# Values estimated by a neural network for possibly hypothetical materials (not first-principles results)

When As2S3 (Pnma) is calculated with ML-r²SCAN+rVV10, the predicted smallest valence-to-conduction band separation at the same k-point is 1.4 eV. We ran ML-HSE06 on Ca4As2S (R3m) and found that its predicted smallest valence-to-conduction band separation at the same k-point is 2.3 eV. We ran ML-r²SCAN on Pa$_2$Cs$_2$O$_5$F$_2$ (I4/mmm) and found that its predicted smallest valence-to-conduction band separation at the same k-point is 3.2 eV. When CeSc$_2$Rb$_2$S$_6$ (C2/m) is calculated with ML-HSE06, the predicted smallest valence-to-conduction band separation at the same k-point is 2.6 eV. When C$_{13}$H$_7$F$_6$N$_5$ (C2/c) is calculated with ML-r²SCAN+rVV10, the predicted smallest valence-to-conduction band separation at the same k-point is 3.1 eV. When RuKRbO$_4$ (P2$_1$/m) is calculated with ML-r²SCAN, the predicted smallest valence-to-conduction band separation at the same k-point is 1.3 eV. We ran ML-r²SCAN+rVV10 on Ga$_2$ZnSe$_2$S$_2$ (P$\bar{4}$2m) and found that its predicted smallest valence-to-conduction band separation at the same k-point is 2.0 eV. We ran ML-HSE06 on C8H16N6Cl2 (C2/c) and found that its predicted smallest valence-to-conduction band separation at the same k-point is 4.9 eV. When FeAgB$_2$O$_5$ (P$\bar{1}$) is calculated with ML-r²SCAN+U, the predicted smallest valence-to-conduction band separation at the same k-point is 1.9 eV. When MoSrN$_2$ (P6$_3$/mmc) is calculated with ML-HSE06, the predicted smallest valence-to-conduction band separation at the same k-point is 1.3 eV. We ran ML-r²SCAN on ZnGeHfO5 (Pnnm) and found that its predicted smallest valence-to-conduction band separation at the same k-point is 3.5 eV. When Ag$_2$CaBaTe$_2$Cl$_2$ (P4mm) is calculated with ML-r²SCAN, the predicted smallest valence-to-conduction band separation at the same k-point is 1.9 eV. When Au$_2$HgF$_8$ (P2$_1$/c) is calculated with ML-HSE06, the predicted smallest valence-to-conduction band separation at the same k-point is 3.8 eV. We ran ML-r²SCAN+rVV10 on Cd$_3$Br$_5$Cl (Cmmm) and found that its predicted smallest valence-to-conduction band separation at the same k-point is 3.1 eV. We ran ML-HSE06 on Na2Mn2S3 (C2/c) and found that its predicted smallest valence-to-conduction band separation at the same k-point is 3.5 eV. We ran ML-r²SCAN+rVV10 on KNaTe$_2$Au$_2$Se$_2$ (P2$_1$/c) and found that its predicted smallest valence-to-conduction band separation at the same k-point is 0.9 eV. When RuNiMg$_2$S$_4$O$_2$ (C2/m) is calculated with ML-HSE06, the predicted smallest valence-to-conduction band separation at the same k-point is 1.0 eV. We ran ML-r²SCAN+U on MoFe$_3$Cr$_4$Ti$_5$Na$_2$O$_{24}$ (P1) and found that its predicted smallest valence-to-conduction band separation at the same k-point is 0.9 eV. When ZnBa$_2$O$_2$Br$_2$ (Cmce) is calculated with ML-HSE06, the predicted smallest valence-to-conduction band separation at the same k-point is 4.5 eV. When CaLi$_4$Sr$_7$Na$_4$Br$_{24}$ (Pmmn) is calculated with ML-HSE06, the predicted smallest valence-to-conduction band separation at the same k-point is 5.6 eV. When Y$_2$Fr$_3$Te$_2$AsSe$_4$O$_{24}$ (P$\bar{3}$) is calculated with ML-HSE06, the predicted smallest valence-to-conduction band separation at the same k-point is 4.8 eV. When Cu$_2$BaSiSe$_3$Te (P1) is calculated with ML-r²SCAN+rVV10, the predicted smallest valence-to-conduction band separation at the same k-point is 1.2 eV. We ran ML-r²SCAN+rVV10 on YSbS$_4$ (Pbca) and found that its predicted smallest valence-to-conduction band separation at the same k-point is 1.0 eV. We ran ML-HSE06 on ReCs$_2$I$_2$Br$_4$ (I4/m) and found that its predicted smallest valence-to-conduction band separation at the same k-point is 2.6 eV. When Sb16H24Tc2NiO14Te2 (P-1) is calculated with ML-r²SCAN+rVV10, the predicted smallest valence-to-conduction band separation at the same k-point is 1.3 eV. We ran ML-HSE06 on Ca2SeS (P3m1) and found that its predicted smallest valence-to-conduction band separation at the same k-point is 3.9 eV. We ran ML-HSE06 on Mg$_2$Cd$_2$N$_3$H$_6$F$_5$ (P1) and found that its predicted smallest valence-to-conduction band separation at the same k-point is 4.3 eV. When Al$_8$PtCa$_3$O$_{16}$ (Cm) is calculated with ML-r²SCAN, the predicted smallest valence-to-conduction band separation at the same k-point is 2.4 eV. We ran ML-r²SCAN on ZrSrPN (R-3m) and found that its predicted smallest valence-to-conduction band separation at the same k-point is 0.8 eV. When Hg$_3$Ba$_5$O$_{12}$F (P6$_3$/m) is calculated with ML-r²SCAN+U, the predicted smallest valence-to-conduction band separation at the same k-point is 0.5 eV. We ran ML-r²SCAN on AlHg$_2$CuS$_4$ (I$\bar{4}$2m) and found that its predicted smallest valence-to-conduction band separation at the same k-point is 0.5 eV. We ran ML-HSE06 on AlGe$_2$As (I$\bar{4}$2d) and found that its predicted smallest valence-to-conduction band separation at the same k-point is 1.3 eV.